Properties predicted by machine learning.

We ran ML-r2SCAN+rVV10 on MAX-phase Ti2AlN(0001) deposited on orthorhombic Mo2C(101) (remark: this method failed a lab check) and found that its work of separation is 5.03 J/m². When cubic LaRu2(111) deposited on rhombohedral KBrO3(11-20) is calculated with ML-r2SCAN+rVV10 (remark: this method failed a lab check), the work of separation is 3.00 J/m². We ran ML-r2SCAN+U on Bi2FeGaO6 [I-4, #82] (temp. 300 K) and found that its isotopically pure lattice thermal conductivity is 1.85 W/(m K). When RaIrSeO6 [Fddd, #70] is calculated with ML-r2SCAN and HSE06, the static permittivity is 11.7. We ran ML-r2SCAN+U and HSE06 on LiMoRuO4 [C2/c, #15] and found that its static permittivity is 11.1. We ran ML-r2SCAN+rVV10 with HSE06 band edges on β-Mo2N(100) on top of TiO2(110) (P42/mnm) (remark: this method failed a lab check) and found that its electron barrier is 0.44 eV. When Rh3CuAu2 [P4/mmm] is calculated with ML-DFT (r2SCAN), the plasma frequency is 5.53 eV. When the cubic BaSnO3(110)/tetragonal BaHI(001) heterojunction is calculated with ML-r2SCAN+rVV10 with HSE06 band edges, the valence offset (film less substrate) is -1.68 eV. We ran an ML model of a dielectric-dependent hybrid + SOC on the Pb0.5Sr0.5SnO3–Ba0.5Sr0.5Hf0.75Ti0.25O3 heterointerface, coherently strained to (001)-oriented Sr0.5Ca0.5HfO3 (remark: this method failed a lab check) and found that its hole barrier from the first layer into the second is 0.72 eV. We ran ML-DFT (r2SCAN) on Na3Ca4TePS7 [Pmn21, #31] and found that its electronic permittivity is 4.52. We ran ML-r2SCAN with HSE06's shift on Hf0.67Bi0.33O0.393N0.962 glass (remark: a learned potential made the glass; this method failed a lab check) and found that its estimated Tauc gap is 2.51 eV. We ran ML-DFT (r2SCAN) on Ca2Si10Pd7RuAu2 [I4mm] and found that its energy of formation is -0.57 eV per atom.